Properties predicted by machine learning for real and hypothetical materials:

compound  method  remark  work of adhesion [J/m²]
bilayer of Ca3Cu2O4Cl2  ML-r²SCAN+rVV10  this method failed a lab check  0.323
bilayer of FeS  ML-r²SCAN+rVV10  this method failed a lab check  0.329
bilayer of NbNi2Te3  ML-r²SCAN+rVV10  this method failed a lab check  0.357
bilayer V3FeSe8  ML-r²SCAN+rVV10  this method failed a lab check  0.363
bilayer of TiTe5  ML-r²SCAN+rVV10  this method failed a lab check  0.291
bilayer of Ta2PtS6  ML-r²SCAN+rVV10  this method failed a lab check  0.342
bilayer of I2PTe2  ML-r²SCAN+rVV10  this method failed a lab check  0.257
bilayer GaTe  ML-r²SCAN+rVV10  this method failed a lab check  0.232